In place of calculations or measurements, all entries below give a machine-learned model's estimate of what the named method would yield. Some random noise has been added.

Here the bulk-to-interface transfer energy (dopant energy at the best interface site minus that in the semiconductor) for one nitrogen atom in place of a host Si atom at the interface that SiGe (110) forms with LaSi$_2$ (remark: an idealized interface) is given by ML-DFT (r2SCAN) as -3.87 eV.
For the bulk-to-interface transfer energy (dopant energy at the best interface site minus that in the semiconductor) for carbon at an interstitial site at the boundary between Ge (100) and a film of Sc$_5$Si$_3$ (Mn5Si3 type) (remark: an idealized interface), the ML-DFT (r2SCAN) value is -3.6 eV.
Evaluating the binding energy (energy released on pairing) for neutral pair from neutral constituents for the carbon-tungsten pair (C_i–W_Al) in 2H-AlN with ML-hybrid DFT (HSE06) gives about 2.0 eV.
The work of separation after relaxation for an interface holding oxygen at 0.56 monolayer coverage between Na (110) and ruthenium diboride-structured OsB$_2$ (110) (remark: this method has passed no lab check, and failed one on pairs that react), according to ML-r²SCAN+rVV10, is about 2.3 J m-2.
ML-DFT (r2SCAN) predicts the interface segregation energy for a single cobalt interstitial at the interface of Si (110) with an overlayer of Ti$_3$Pt$_5$ (relaxed from COD 1522192) (remark: an idealized interface) to be -2.2 eV.
Based on ML-hybrid DFT (HSE06), the incremental interstitial binding energy for interstitial titanium attached to a monovacancy with one Al substituted in its first shell in germanium (Ge) (remark: all defects neutral) is estimated at 2.4 eV.
The ML-hybrid DFT (HSE06) binding energy (positive if they attract) (between neutral defects) for As at the Ce position complexed with a missing Ce atom ($\mathrm{As_{Ce}}$–$\mathrm{v_{Ce}}$) in ceria (CeO$_{2}$) is 2.1 eV.
Applied to the Br_{Ge}-Li_{i} complex in Ge, ML-hybrid DFT (HSE06) gives the complex binding energy for neutral defects (> 0 is attractive) as 1.21 eV.
The ML-r²SCAN+rVV10 result for the separation energy per unit area (after relaxation, impurity kept on the side that minimizes the energy) of a film of Bi (0001) on MnP-structured NiSi (111) with 7.9e14 carbon atoms per square centimetre at the interface (remark: this method has passed no lab check, and failed one on pairs that react) is 0.7 J m-2.
Q: What is the ML-r²SCAN+rVV10 film-substrate work of separation (including relaxation, with the impurity remaining on the surface where it is more stable) for a film of Ag (111) on molybdenum disilicide-structured WSi$_2$ (001) with sulfur impurities at 2.4e14 cm⁻² at the interface (remark: this method has passed no lab check, and failed one on pairs that react)? A: 1.6 J m-2.
This section concerns an extra hydrogen atom between lattice sites trapped by the Te3V cluster in diamond cubic Si (No. 227), whose capture energy (drop in energy on adding one neutral interstitial to the neutral cluster) in ML-hybrid DFT (HSE06) is 2.6 eV.
ML-hybrid DFT (HSE06) | the (Sb_O + Coᵢ) complex in rock-salt MgO | E_bind for neutral defects (positive if bound) | about 6.02 eV
Question: For the V$_3$Si/SiGe (100) heterointerface hosting bismuth at a site normally held by Si (remark: an idealized interface), what is the segregation energy (negative when the best interface site is more stable than a site inside the semiconductor) in ML-DFT (r2SCAN)? Answer: about -1.09 eV.
